Surrogate-model predictions

formula; space group; system; theory; result
wurtzite AlN; P63mc; H–N defect pair (H(i)–N(i)); surrogate HSE06; pairing energy for E_F = E_v + E_g/2 (> 0 is attractive) 2.5 eV
wurtzite GaN; P63mc; Fe on Ga's site next to interstitial Mn; ML-HSE06; pairing energy for (Fe(Ga)–Mn(i))¹⁺ formed from Fe(Ga)⁰ + Mn(i)¹⁺ (> 0 is attractive) 0.99 eV
β-Ga2O3; -; I–H defect pair (I(O)–H(i)); ML-predicted HSE06; pairing energy for neutral defects (> 0 is attractive) -0.27 eV
3C-SiC; F-43m; Al on Si's site next to In on Si's site; surrogate HSE06; pairing energy for neutral defects (> 0 is attractive) 0.33 eV
alpha-Al2O3; R-3c; Li on Al's site next to Lu on Al's site; ML-estimated HSE06; pairing energy for (Li(Al)–Lu(Al))⁰ formed from Li(Al)⁰ + Lu(Al)⁰ (> 0 is attractive) 0.67 eV
HfO2; Pca21; Lu–Ti defect pair (Lu(Hf)–Ti(Hf)); surrogate HSE06; pairing energy for (Lu(Hf)–Ti(Hf))¹⁺ formed from Lu(Hf)⁰ + Ti(Hf)¹⁺ (> 0 is attractive) 0.31 eV